Output of a DFT surrogate for real and hypothetical materials (not calculations):

Q: What does ML-r²SCAN give for Zn3Mg6Ba [P2_1/m]?
A: The hyperbolic bandwidth is 0.000 eV.

Task: estimate the ML-r²SCAN result for Mo2Cu6Nb [C2/m].
Answer: hyperbolic bandwidth 0.000 eV